{"formula": "Na3Cs2F5", "sg": "P1, #1", "xc": "ML-r²SCAN", "total (electronic + ionic) dielectric constant": 7.4}
{"formula": "β-(InxGa1−x)2O3 (x = 0.25)/β-AlxIn1−xGaO3 (x = 0.75) heterojunction, (−201) orientation, at the in-plane lattice constant of β-Ga2O3", "xc": "an ML model of a dielectric-dependent hybrid + spin-orbit coupling", "remark": "this method failed a lab check", "valence band discontinuity ΔEv (positive if higher in β-In0.5Ga1.5O3) [eV]": 0.28}
{"formula": "TiSe2(0001)/trigonal La2O3(0001) interface", "xc": "ML-r2SCAN+rVV10 with HSE06 band edges", "remark": "this method failed a lab check", "Schottky barrier Φn [eV]": 4.25}
{"formula": "CdIrCa", "sg": "Pnma, #62", "case": "(101)-oriented surface", "xc": "ML-r²SCAN", "work function [eV]": 3.01}